Estimated by a model fitted to DFT

SiO2 (P3221), B migration by the interstitial mechanism, α-quartz, charge +1 by ML-r²SCAN => migration barrier 1.58 eV
gallium monoarsenide (F-43m, no. 216), O(i) migration, zinc-blende, q = -2 by ML-predicted HSE => migration barrier 1.74 eV
ZnO (P63mc), Mn migration by the interstitial mechanism, wurtzite, charge +3 by ML-r²SCAN => migration barrier 0.89 eV
hafnium zirconate (Pc, no. 7), Te(i) migration, ordered ferroelectric, q = +2 by ML-estimated HSE => migration barrier 1.57 eV
TiN (Fm-3m), Ba migration by the vacancy mechanism, rock-salt, on Ti's site, paired with a vacancy of Ti by ML-estimated r²SCAN => migration barrier 4.02 eV
zinc telluride (F-43m, no. 216), Si(i) migration, zinc-blende, q = -2 by ML-predicted r²SCAN => migration barrier 0.84 eV
gallium sesquioxide (C2/m, no. 12), Ag(i) migration, β-phase, q = +2 by ML-predicted HSE => migration barrier 0.37 eV
yttrium aluminium garnet (Ia-3d, no. 230), C(i) migration, garnet, q = +4 by ML-predicted r²SCAN => migration barrier 1.46 eV
GaN (P63mc), Pd migration by the interstitial mechanism, wurtzite, charge +3 by ML-predicted r²SCAN => migration barrier 1.24 eV
aluminium nitride (P6_3mc, no. 186), Ti(i) migration, wurtzite, q = +4 by surrogate r²SCAN => migration barrier 2 eV
yttrium oxide fluoride (R-3m, no. 166), Ta(i) migration, rhombohedral, q = +2 by surrogate r²SCAN => migration barrier 1.89 eV
cadmium(II) telluride (F-43m, no. 216), Te-vacancy-assisted migration of Te-site C, zinc-blende, q = 0 by estimated r²SCAN => migration barrier 1.75 eV